Predictions of a model fitted to DFT for possibly hypothetical materials (not simulated directly):

Q: What does ML-DFT-r2SCAN give for triclinic SrCa₂AlMo₃N₉ [P1̄, No. 2]?
A: The high-frequency relative permittivity is 5.76.

Task: estimate the ML model of a learned potential result for amorphous Si75Y21Ti4 oxide.
Answer: mass density (ρ) 2.79 g/cm3

Q: What does ML-r2SCAN on a learned potential's paths give for O migration by the vacancy mechanism in CaRhO3 [P21/m] (path: the easiest)?
A: The E_mig is 1.34 eV.

Q: What does ML-r2SCAN+U give for Fe8Ti3O18 [Cm]?
A: The heat of formation is -2.14 eV per atom.

Q: What does ML-r2SCAN+rVV10 give for monoclinic C₂₂H₂₄Eu₂O₁₆ [P2₁, No. 4]?
A: The predicted band gap is 0.32 eV.

Task: estimate the ML-RPBE result for the (10-13) surface of ScCo2 [P63/mmc].
Answer: ΔE_O (RPBE) -2.11 eV

Q: What does ML-DFT-r2SCAN give for orthorhombic MnSc₆Sn₅ [Cmmm, No. 65]?
A: The bare plasma frequency ω_pl is 2.41 eV.

Task: estimate the ML-DFT-HSE06 result for the (001) facet of orthorhombic Ba₆O₄(BO₃)(NO₃) [Pmmn, No. 59] (from the bulk band edges).
Answer: valence band maximum below the vacuum level 3.49 eV

Task: estimate the ML-HSE06 + SOC result for the Si₁₋ₓGeₓ (x = 0.75)/HgSe interface (substrate: Si₀.₇₅Ge₀.₂₅(110)) (remark: this method failed a lab check).
Answer: CBO (second layer relative to the first layer) -0.97 eV

Task: estimate the ML-DFT-r2SCAN result for triclinic Cu₂ZnSiTeS₃ [P1, No. 1] (remark: without LO-TO splitting).
Answer: highest-frequency Γ mode without LO–TO splitting 476 cm-1

Task: estimate the ML-DFT-r2SCAN result for triclinic Be₈Cd₈Sn₁₆BiP₃₁ (11̄1) [P1, No. 1].
Answer: γ_surf 0.79 J m-2

Task: estimate the ML-r2SCAN+rVV10 result for the interface between Ag(001) and X1 oxyorthosilicate-structured La₂SiO₅(100) (remark: this method failed a lab check).
Answer: ideal work of separation (W_sep) 0.78 J m-2

Q: What does ML-DFT-r2SCAN give for rhombohedral RhPt₂Au (101̄4) [R3̄m, No. 166]?
A: The E_vac − E_F is 5.38 eV.

Task: estimate the ML-r2SCAN+rVV10 with HSE06 band edges result for the B2 PrHg(110)/cubic ZnS(110) interface (remark: this method failed a lab check; 4f levels left out).
Answer: n-SBH 1.06 eV

Task: estimate the ML-DFT-r2SCAN result for V/Ti site exchange in monoclinic Ti₃V₂O₆ [C2/m, No. 12] (charge: 0).
Answer: defect formation energy E_form of a closely spaced antisite pair 0.38 eV

Q: What does ML-DFT-r2SCAN give for Sr3Ni2 [P3121]?
A: The shear modulus of elasticity is 12.0 GPa.

Q: What does ML-DFT-r2SCAN give for the (103) surface of BaAgOF [P4/nmm]?
A: The γ_surf is 0.47 J m-2.

Q: What does ML-HSE06 + SOC give for the AlₓGa₁₋ₓN (x = 0.25)/InₓAl₁₋ₓN (x = 0.375) interface (substrate: GaN(0001)) (remark: this method failed a lab check)?
A: The CBO (second layer relative to the first layer) is -0.69 eV.

Q: What does ML-DFT-r2SCAN give for Au with Cu in solid solution (550 K)?
A: The ΔG_seg at grain boundaries is -0.15 eV.

Task: estimate the ML-DFT-HSE06 result for monoclinic CsOH·3H₂O (001) [P2₁/c, No. 14] (from the bulk band edges).
Answer: valence band maximum below the vacuum level 6.93 eV

Task: estimate the ML-r2SCAN+rVV10 with HSE06 band edges result for R-3c Ni3C(01-12) on Cmce P(010) (remark: this method failed a lab check).
Answer: n-SBH 0.28 eV

Task: estimate the ML-DFT-r2SCAN result for orthorhombic MgGa₂O₃S (110) [Imm2, No. 44].
Answer: γ_surf 0.98 J m-2

Task: estimate the ML-DFT-r2SCAN result for Ca3Hf2P3Ir4Rh2 [P3m1].
Answer: predicted band gap 0.00 eV

Task: estimate the ML-DD-RSH-CAM with spin-orbit coupling result for Na4CdP2 [I212121].
Answer: predicted band gap 1.52 eV